According to ML-r²SCAN, crystalline Ta3NbC4 on amorphous HfO2 (remark: a learned potential made the glass) has an unrelaxed Wad of 1.88 J/m^2.

According to ML-r²SCAN+rVV10, CoScTe in F-43m has an estimated electronic band gap of 1.10 eV.

According to ML-r²SCAN+rVV10, amorphous Zr₀.₇₄Hf₀.₂₆O₁.₂₉N₀.₄₈ (remark: a learned potential made the glass) has an E of 151 GPa.

At the ML-HSE06 + spin-orbit coupling level, In0.75Al0.25As/AlP0.875Sb0.125 on GaAs(001) (remark: this method failed a lab check) shows a CBO (AlP₀.₈₇₅Sb₀.₁₂₅ − In₀.₇₅Al₀.₂₅As) of 0.02 eV.

At the ML model of the study of a defect (r²SCAN, against HSE06's band edges) level, a Ni substitutional on Cu (Ni_Cu) in CuGeON in Pmc2₁ (remark: further charges may be stable) shows a mid-gap defect formation energy in the most favourable chemical-potential limit of 1.09 eV.

According to ML-r²SCAN, the MnSi₂(113) surface in P4/mmm has a work function φ of 4.54 eV.

According to ML-HSE06 + spin-orbit coupling, the InSb₀.₈₇₅P₀.₁₂₅/Al₀.₈₁₂₅In₀.₁₈₇₅Sb interface on a (001) In₀.₉₃₇₅Al₀.₀₆₂₅As substrate (remark: this method failed a lab check) has a VBO (InP₀.₁₂₅Sb₀.₈₇₅ − In₀.₁₈₇₅Al₀.₈₁₂₅Sb) of 0.46 eV.

According to ML-r²SCAN, a neutral O vacancy in Ru3O8 in Pmma (O-rich) has an energy of formation of 1.40 eV.

According to ML-HSE06 + spin-orbit coupling, the Al₀.₃₇₅In₀.₆₂₅P/In₀.₃₁₂₅Al₀.₁₈₇₅Ga₀.₅P interface on a (110) GaAs substrate (remark: this method failed a lab check) has a CBO (In₀.₃₁₂₅Al₀.₁₈₇₅Ga₀.₅P − In₀.₆₂₅Al₀.₃₇₅P) of 0.12 eV.

At the ML-r²SCAN level, a neutral O vacancy (V_O) in Ba₂ScOsO₆ in Fm-3m (O-rich) shows an energy of formation of 5.05 eV.

At the ML-r²SCAN+rVV10 with HSE06 band edges level, ZrW₂(100) (Fd-3m)/InGaO₃(11-20) (P6₃/mmc), coincidence cell 2 (remark: this method failed a lab check) shows an n-SBH of -0.10 eV.

At the ML-r²SCAN level, SrH₂Te₂O₈ in C2/m shows an incompressibility of 61 GPa.